Machine-learning estimates, not calculations

When a Ta–P defect pair (Ta$_{\mathrm{Si}}$–P$_{\mathrm{Si}}$) in diamond cubic silicon is calculated with ML-predicted HSE06 (remark: shallow levels aren't counted), the ε(+1/0) − E$_v$ is 0.82 eV.
When a Ni–Cl defect pair (Ni$_{\mathrm{i}}$–Cl$_{\mathrm{O}}$) in β-gallia [C2/m] is calculated with ML-predicted HSE06 (remark: shallow levels aren't counted), the ε(+2/+1) − E$_v$ is 2.81 eV.
We ran estimated HSE06 on interstitial Be next to interstitial Cr in θ-Al2O3 [C2/m] (remark: shallow levels aren't counted) and found that its ε(+3/+2) − E$_v$ is 3.34 eV.
We ran ML-estimated HSE06 on a Co–Be defect pair (Co$_{\mathrm{i}}$–Be$_{\mathrm{i}}$) in cubic diamond (carbon) (remark: shallow levels aren't counted) and found that its ε(0/-1) − E$_v$ is 4.95 eV.
We ran ML-HSE06 on a Li–Be defect pair (Li$_{\mathrm{Y}}$–Be$_{\mathrm{Y}}$) in C-type yttrium(III) oxide (remark: shallow levels aren't counted) and found that its ε(-2/-3) − E$_v$ is 2 eV.
When Be on Ga's site next to interstitial Cu in wurtzite GaN [P63mc] is calculated with ML-estimated HSE06 (remark: shallow levels aren't counted), the ε(+1/0) − E$_v$ is 1.34 eV.
We ran ML-predicted HSE06 on a Co–Re defect pair (Co$_{\mathrm{i}}$–Re$_{\mathrm{Hf}}$) in m-hafnium dioxide (remark: shallow levels aren't counted) and found that its ε(+4/+3) − E$_v$ is 2.08 eV.
When a Zn–F defect pair (Zn$_{\mathrm{Ga}}$–F$_{\mathrm{As}}$) in zincblende gallium(III) arsenide is calculated with surrogate HSE06 (remark: shallow levels aren't counted), the ε(+1/-1) − E$_v$ is 1.06 eV.